Machine-learning estimates, not calculations

ML-predicted HSE06 predicts that Al on the Mg sublattice with the N interstitial as its nearest neighbour in MgO (Fm-3m) has a neutral binding energy of 4.23 eV.

ML-predicted r2SCAN predicts that substitutional As on the O sublattice diffusing with a O vacancy in charge state -1 in Al2O3 (C2/m) (θ-phase) has a migration energy of 4.14 eV.

ML-predicted HSE06 predicts that Ca replacing an Al atom paired with K substituting for Al in wurtzite AlN has a binding energy (positive if they attract) (Fermi level at the conduction band's bottom) of -0.8 eV.

surrogate HSE06 gives Pt interstitial carrying total charge 0 in zircon, ZrSiO4 a migration barrier of 0.62 eV.

ML-estimated HSE06 gives cadmium on the titanium site paired with a selenium atom occupying an oxygen site in tetragonal SrTiO3 (remark: shallow levels aren't counted) a 0/-2 thermodynamic level (from VBM) of 1.45 eV.

surrogate HSE06 predicts that the nearest-neighbour pair of a vacant Te site and Mn occupying one Cd site in zinc-blende CdTe has a pair binding energy at total charge +2 of 0.27 eV.

surrogate HSE06 gives the Li_Ge-S_Si pair in zinc-blende SiGe (an ordered alloy) a charge-conserving binding energy for Li_Ge(-1) + S_Si(+2) → Li_Ge–S_Si(+1) of 1.96 eV.

ML-estimated HSE06 predicts that a Ca_Ga substitution paired with Si in place of one Ga atom in β-Ga2O3 has a charge-neutral pair binding energy of 3.98 eV.

surrogate r2SCAN gives interstitial Ru diffusion in C (Fd-3m) (diamond-cubic, charge +2) a migration enthalpy of 3.61 eV.

ML-HSE06 gives Na on Si's site next to Zr on Si's site in quartz (SiO2) (P3221) (remark: shallow levels aren't counted) a transition level above valence band (-2/-3) of 4.25 eV.

estimated HSE06 predicts that Mo_i(+3) in CaF2 (fluorite-type) has a migration barrier of 2.58 eV.

surrogate HSE06 gives the Hf_W substitutional defect adjacent to interstitial C in bulk 2H-WSe2 an association energy for Hf_W(-2) + C_i(+2) → Hf_W–C_i(0) of 2.18 eV.